A fitted model's guesses for possibly hypothetical materials

[ML-r²SCAN] ScPt3B4 [P63/m]: universal anisotropy index A^U = 1.04
[ML-r²SCAN] EuPd₂Ga₃ [No. 191]: universal anisotropy index A^U = 0.081
[ML-r²SCAN+U] Ag₃Mn₂O₈ [No. 2]: universal anisotropy index A^U = 2.82
[ML-r²SCAN] Sc₂Ti₃Fe₅C₆N₄ [No. 216]: universal anisotropy index A^U = 0.100
[ML-r²SCAN] Ta₅Ti₃₅Ir₈Au₃₂ [No. 123]: universal anisotropy index A^U = 0.86
[ML-r²SCAN] YRhO₃ [No. 62]: universal anisotropy index A^U = 0.72
[ML-r²SCAN+U] RbCaFe3O8 [P-1]: universal anisotropy index A^U = 3.1
[ML-r²SCAN] La₂Fe₂Ge [No. 71]: universal anisotropy index A^U = 1.33
[ML-r²SCAN+U] Mn2W3O8 [Cm]: universal anisotropy index A^U = 0.74
[ML-r²SCAN] AgBO₂ [No. 194]: universal anisotropy index A^U = 11.6
[ML-r²SCAN] Ni₃YI₂ [No. 71]: universal anisotropy index A^U = 1.96
[ML-r²SCAN] Sc₃Mn₂Si₆ [No. 62]: universal anisotropy index A^U = 0.108
[ML-r²SCAN] ScAu₄Ir₃ [No. 123]: universal anisotropy index A^U = 1.17
[ML-r²SCAN] LiEuTa₃Sb₂O₉ [No. 12]: universal anisotropy index A^U = 2.57
[ML-r²SCAN] Cu₆Ni₈Ag₈Sb₇ [No. 82]: universal anisotropy index A^U = 0.34
[ML-r²SCAN] GdIn₃ [No. 221]: universal anisotropy index A^U = 0.055
[ML-r²SCAN] MgSi₄AlN₂ [No. 187]: universal anisotropy index A^U = 0.51
[ML-r²SCAN] Sm₄N₂SeS₂ [No. 12]: universal anisotropy index A^U = 0.82
[ML-r²SCAN+rVV10] Tb3Ag3Pd2Br11 [P4/mmm]: universal anisotropy index A^U = 1.38
[ML-r²SCAN] HfNb₅C₆ [No. 12]: universal anisotropy index A^U = 0.131
[ML-r²SCAN] OsAl5 [I4/mcm]: universal anisotropy index A^U = 0.92
[ML-r²SCAN+U] RbNiBr₃ [No. 1]: universal anisotropy index A^U = 1.65
[ML-r²SCAN] GdPd3Ba2 [P6/mmm]: universal anisotropy index A^U = 0.258
[ML-r²SCAN] MoIn₄ [No. 5]: universal anisotropy index A^U = 0.48